Al$_2$BiLi (#225) / ML-r2SCAN / E$_{coh}$ 2.7 eV atom⁻¹
Be$_7$NiPd$_8$ (#221) / ML-r2SCAN / E$_{coh}$ 4.5 eV atom⁻¹
BaLa$_2$Mn$_6$Os$_6$ (#139) / ML-r2SCAN / E$_{coh}$ 5.3 eV atom⁻¹
Ge3MoO3 (P4/nmm) / ML-r2SCAN / E$_{coh}$ 4.7 eV atom⁻¹
AlAu$_4$Li$_8$W$_3$ (#146) / ML-r2SCAN / E$_{coh}$ 3.5 eV atom⁻¹
BiMoO$_8$ScW (#164) / ML-r²SCAN+rVV10 / E$_{coh}$ 6.0 eV atom⁻¹
Zr4SnC2As (P-6m2) / ML-r2SCAN / E$_{coh}$ 6.5 eV atom⁻¹
Mg2MnNi5B2 (P63/mcm) / ML-r2SCAN / E$_{coh}$ 4.5 eV atom⁻¹
CrMnV$_4$ (#65) / ML-r2SCAN / E$_{coh}$ 4.2 eV atom⁻¹
ScHfMo3C5 (Pmn21) / ML-r2SCAN / E$_{coh}$ 7.0 eV atom⁻¹
Ba$_2$LiSe (#63) / ML-r²SCAN+rVV10 / E$_{coh}$ 3.3 eV atom⁻¹
Al$_7$Ba$_2$Bi (#115) / ML-r2SCAN / E$_{coh}$ 3.4 eV atom⁻¹
Ir4CoAl (P4/mmm) / ML-r2SCAN / E$_{coh}$ 6.4 eV atom⁻¹
Au$_4$BiIn (#65) / ML-r2SCAN / E$_{coh}$ 3.1 eV atom⁻¹
AlGa$_2$O$_6$Sc (#33) / ML-r2SCAN / E$_{coh}$ 5.9 eV atom⁻¹
YAg4Sb (F-43m) / ML-r2SCAN / E$_{coh}$ 3.2 eV atom⁻¹
Mg$_3$O$_4$Sr (#221) / ML-r2SCAN / E$_{coh}$ 5.0 eV atom⁻¹
Y2PdCu2 (C2/m) / ML-r2SCAN / E$_{coh}$ 4.5 eV atom⁻¹
AgGeScTe$_3$ (#63) / ML-r2SCAN / E$_{coh}$ 3.5 eV atom⁻¹
ThCdSbN (R-3m) / ML-r2SCAN / E$_{coh}$ 4.7 eV atom⁻¹
C$_8$H$_{15}$Br$_6$O$_2$P (#11) / ML-r²SCAN+rVV10 / E$_{coh}$ 3.9 eV atom⁻¹
Pd$_3$S$_4$Y (#223) / ML-r2SCAN / E$_{coh}$ 4.5 eV atom⁻¹
AgHfInS$_4$ (#91) / ML-r²SCAN+rVV10 / E$_{coh}$ 4.6 eV atom⁻¹
Co5AlSb (I4/mcm) / ML-r2SCAN / E$_{coh}$ 4.3 eV atom⁻¹